ML-r2SCAN predicts that the vanadium palladium carbide V₄Pd₂C (space group Fd-3m) has a modulus of rigidity (G) of 93 GPa. ML-r2SCAN gives LaZr8InPd3Au9 (space group Cmce) a modulus of rigidity (G) of 42.2 GPa. ML-r2SCAN gives Ca₂Sb₂O₇ (space group C2/m) a modulus of rigidity (G) of 38.8 GPa. ML-r2SCAN predicts that the magnesium beryllium tin sulfide Mg₂Be₄Sn₃S₁₂ (space group P1) has a modulus of rigidity (G) of 29.3 GPa. ML-r2SCAN predicts that the lanthanum titanium vanadium selenide La₇Ti₂V₆Se₁₁ (space group P-3m1) has a modulus of rigidity (G) of 42.2 GPa. ML-r²SCAN+U gives FeSbO₃ (space group Pnma) a modulus of rigidity (G) of 73 GPa. ML-r2SCAN predicts that beta-NaGaO₂ has a modulus of rigidity (G) of 34.4 GPa. ML-r2SCAN predicts that the hafnium titanium carbide HfTi₄C₅ (space group C2/m) has a modulus of rigidity (G) of 188 GPa. ML-r2SCAN predicts that the lanthanum technetium oxide LaTcO₅ (space group Cmcm) has a modulus of rigidity (G) of 16.2 GPa. ML-r2SCAN predicts that the platinum copper antimonide Pt₆CuSb (space group P4/mmm) has a modulus of rigidity (G) of 56 GPa. ML-r2SCAN gives Zr14Ti2SnBi7Ir4 (space group I4/mcm) a modulus of rigidity (G) of 52 GPa. ML-r2SCAN gives Nb₈Re₃P₁₆Ir₂₁ (space group Pmc2₁) a modulus of rigidity (G) of 118 GPa.